Surrogate-model predictions

| compound | space group | case | method | result |
|---|---|---|---|---|
| monoclinic gallium oxide | - | V$_\text{Ga}$–V$_\text{Ga}$ pair | ML-predicted HSE06 | E$_b$ ((V$_\text{Ga}$-V$_\text{Ga}$)$^{••}$ from V$_\text{Ga}^{•}$ + V$_\text{Ga}^{•}$, energy cost of separating the pair) 0.78 eV |
| alpha-alumina | R$\bar{3}$c, #167 | S$_\text{O}$–Cu$_\text{i}$ pair | ML-estimated HSE06 | E$_b$ ((S$_\text{O}$-Cu$_\text{i}$)$^{••••}$ from S$_\text{O}^{••}$ + Cu$_\text{i}^{••}$, energy cost of separating the pair) -0.92 eV |